Machine-learning estimates, not calculations

At the ML-estimated HSE06 level, a nearest-neighbor pair of substitutional P on the Si sublattice and substitutional Ge on the Si sublattice in silicon shows a complex binding energy with E_F at the valence band's top of -0.01 eV.
At the ML-HSE06 level, an indium atom occupying a titanium site next to a K_i interstitial in anatase TiO2 shows a E_B (neutral) of 3.04 eV.
At the ML-HSE06 level, one Cl atom in place of a host O atom in the first coordination shell of one Cd atom in place of a host In atom in bixbyite In2O3 (Ia-3) (remark: shallow levels aren't counted) shows a +1/0 thermodynamic level below the CBM of 2.27 eV.
According to surrogate HSE06, a complex of substitutional Sn on the Hf site and interstitial N at nearest-neighbour separation in monoclinic HfO2 has an energy released by the reaction Sn_Hf(-2) + N_i(-3) → Sn_Hf–N_i(-5) of -0.76 eV.
At the ML-predicted HSE06 level, a Ni_Ge substitution beside a Cl_O substitution in rutile GeO2 shows a binding energy, neutral complex from neutral partners of 3.58 eV.
According to ML-HSE06, a nearest-neighbor pair of a Ni_i interstitial and a Cu atom occupying a Ge site in diamond-cubic Ge has a binding energy of the neutral pair of 0.96 eV.
According to surrogate HSE06, Fe on Al's site next to interstitial Cl in wurtzite AlN (P63mc) has a binding energy (positive if they attract) (Fe_Al(-1) + Cl_i(-1) → Fe_Al–Cl_i(-2)) of 0.29 eV.
At the estimated HSE06 level, P replacing a B atom next to a Li interstitial in bulk hexagonal BN shows a binding energy (positive if they attract) (P_B(0) + Li_i(-1) → P_B–Li_i(-1)) of 3.53 eV.